# Predictions of a model fitted to DFT for real and hypothetical materials (not calculations)

[ML-DFT (r2SCAN)] CoNiBe2 (Fm-3m): bulk modulus = 207 GPa
[ML-HSE06+SOC] Zn0.9375Mg0.0625S0.25Se0.625Te0.125/In0.4375Al0.5625As0.5P0.5 on Ge(110) (remark: this method failed a lab check): hole barrier from the first layer into the second = -0.45 eV
[ML-DFT (r2SCAN)] AgHSO4·H2O (Cc): mean electron effective mass = 0.56 m_e
[ML-DFT (r2SCAN)] Ba3CrZr4O12 (I4mm), Ba_Cr–Cr_Ba double antisite, charge: 0: energy to exchange two nearby atoms = 3.81 eV